Estimated by a model fitted to DFT

tetragonal NbP (103)/tetragonal Co₂B (101) interface; ML-estimated r2SCAN+rVV10; work of interfacial separation 3.29 J/m2